Compound, Symmetry, Case, Theory, Remark, Result
molybdenum, "Fm-3m, cubic", Al in dilute solid solution, ML-DFT (r2SCAN), -, enthalpy of dissolution of the solute from its elemental form -0.65 eV
Zr2SeS3, C2/m, O on Se's site, ML-DD-RSH-CAM, further charges may be stable, ε(0/+) − Ev 0.01 eV
Cu3Si5P5Ru2, "P63/mmc, hexagonal", -, ML-DFT-PBEsol, -, electrical resistivity at 300 K 55 μΩ cm
SiSeS, "P21/c, monoclinic", C_Se center, ML-r²SCAN+rVV10 with HSE06 band edges, further charges may be stable, ε(-/0) − Ev 1.74 eV